Within ML-r2SCAN+rVV10, C₁₀H₈Br₂N₂OSSn (P-1, #2) is found to have a CBM effective mass of 5 m0.

Lu2AlAmO6 (R3) was studied in ML-r2SCAN+U, where its CBM effective mass equals 18 m0.

Within ML-r2SCAN, Re₃Te₄Br (P2₁/c, #14) is found to have a CBM effective mass of 1.7 m0.

Sr3TaF11 (Cmcm) was studied in ML-r2SCAN+rVV10, where its CBM effective mass equals 22 m0.

PuCaSr₂O₆ (P2₁/c, #14) was studied in ML-r2SCAN, where its CBM effective mass equals 27 m0.

Within ML-r2SCAN+rVV10, RaSe (Pm-3m, #221) is found to have a CBM effective mass of 0.4 m0.

Within ML-HSE06 with spin-orbit coupling where it matters, over all directions, Be2GaPN4 (Pmn21) is found to have a CBM effective mass of 0.5 m0.

Within ML-r2SCAN+rVV10, C12H9Br4NO2 (P-1) is found to have a CBM effective mass of 6 m0.

TlNaFr₂Br₆ (Fm-3m, #225) was studied in ML-r2SCAN+rVV10, where its CBM effective mass equals 0.3 m0.

ZnSb₂O₄ (C2/m, #12) was studied in ML-r2SCAN+rVV10, where its CBM effective mass equals 0.8 m0.

Ni₂MgO₃ (Cc, #9) was studied in ML-r2SCAN, where its CBM effective mass equals 2.5 m0.

Within ML-r2SCAN+rVV10, C16F13Bi3O3 (R3) is found to have a CBM effective mass of 3 m0.